Machine-learning estimates for materials that may not exist (not first-principles results)

Q: What does ML-DFT (r2SCAN) give for Pd₃La₂As₄ [#69]?
A: The largest principal value of ω_p is 3.34 eV.

Task: estimate the ML-r2SCAN shifted to the HSE06 gap result for SnCr₂BaS₅ [#2].
Answer: static index of refraction (electronic only) 2.80